| formula | symmetry | case | functional | remark | result |
|---|---|---|---|---|---|
| trigonal SiO2(10-10) on Te2O5(10-1), lattice match 4 | - | - | ML-r²SCAN+rVV10 | this method failed a lab check | work of interfacial separation 2.94 J/m² |
| Ba2ScSbO6 | Fm-3m, No. 225 | (110) facet | ML-r²SCAN+U | - | ionization energy 6.01 eV |
| Al0.75In0.25N–Mg0.0625Cd0.1875Zn0.75O heterointerface on ZnO(0001) | - | - | ML-HSE06 + SOC | this method failed a lab check | E_v(first layer) - E_v(second layer) -0.29 eV |
| Sc2CoPd | P4/mmm, No. 123 | - | ML-r2SCAN | - | shear modulus G 55 GPa |
| BeNb2AlVO8 | Pmma, No. 51 | (110) facet | ML-RPBE | - | adsorption energy of atomic hydrogen at the GGA-RPBE level -0.24 eV |
| K3Ba2NpO6 | C2/m | - | ML-r2SCAN | - | CBM effective mass 14.0 m₀ |
| Ag2SO4(011) contacted by PdCoO2(0001) | - | - | ML-r²SCAN+rVV10 with HSE06 band edges | this method failed a lab check | n-type Schottky barrier height 0.92 eV |
| Yb2(CN2)3 | R-3c, No. 167 | - | ML-r2SCAN | - | m_h* 2.74 m₀ |
| Pb8Zr7TiO24 | Pm-3m, No. 221 | (221) facet | ML-r2SCAN | - | surface energy 1.03 J/m² |
| TiN(001) on TiSi-ended Ti5Si3(0001) (Mn5Si3 structure) | - | - | ML-r²SCAN+rVV10 | this method failed a lab check | work of separation (WoS) 1.95 J/m² |
| La(001)–ZrSiO4(100) (zircon structure) interface | - | - | ML-r²SCAN+rVV10 | this method failed a lab check | work of separation (WoS) 1.36 J/m² |
| MgPtO2(OH)2 | P2_1/c, No. 14 | - | ML-HSE06 | - | predicted bandgap 3.67 eV |
| a-(Al2O3)0.528(SiO2)0.4(La2O3)0.072 | - | - | ML-r2SCAN | a learned potential made the glass | static relative permittivity ε_r 8.7 |
| a-(TiO2)0.726(P2O5)0.274 | - | - | ML-r²SCAN+rVV10 | a learned potential made the glass | formation energy -2.90 eV atom⁻¹ |
| R-3m Ca2Pt3O8(0001) on Pm-3m MgAu(111) | - | - | ML-r²SCAN+rVV10 | this method failed a lab check | work of interfacial separation 2.70 J/m² |
| CuGaTeSe | I212121 | Mg on Ga's site | an ML model of the study of a defect (r²SCAN+rVV10, against HSE06's band edges) | further charges may be stable | defect formation energy for a midgap Fermi level, minimized over the allowed atomic chemical potentials 0.28 eV |